Estimated by a model fitted to DFT

formula; space group; case; method; remark; result
ferroelectric orthorhombic hafnium dioxide; -; Li replacing Hf complexed with the O self-interstitial (Li_Hf–Oᵢ); estimated HSE06; shallow levels aren't counted; donor ionization energy (0/1+) 4.88 eV
hexagonal lanthanum(III) oxide; -; Y replacing La complexed with a Fe interstitial defect (Y_La–Feᵢ); ML-predicted HSE06; shallow levels aren't counted; (1+/2+) defect level below the bottom of the conduction band 2.76 eV
β-gallia; -; Ge replacing Ga complexed with Zn replacing Ga (Ge_Ga–Zn_Ga); surrogate HSE06; shallow levels aren't counted; donor ionization energy (0/1+) 3.57 eV
α-aluminium oxide; R3̄c; Be replacing Al complexed with a Co interstitial defect (Be_Al–Coᵢ); surrogate HSE06; shallow levels aren't counted; (1−/0) defect level below the bottom of the conduction band 0.86 eV